Estimated by a model fitted to DFT

crystal  space group  system  theory  remark  result
HfO2  Pca21  Ca in place of one Hf atom paired with a Na_i interstitial  estimated HSE06  shallow levels aren't counted  position of the -1/-3 level above the VBM 5.87 eV
silicon  -  nearest-neighbor pair of a Fe interstitial and a Cu_i interstitial  ML-estimated HSE06  shallow levels aren't counted  ε(+1/0) referenced to the valence band edge 0.92 eV
α-quartz SiO2  P3221  carbon substituting for silicon beside arsenic substituting for oxygen  estimated HSE06  shallow levels aren't counted  E(+2/+1) − E_VBM 1.43 eV
4H-SiC  P63mc  K_C substitutional defect adjacent to the Cr interstitial  surrogate HSE06  shallow levels aren't counted  +4/+3 thermodynamic level (from VBM) 0.12 eV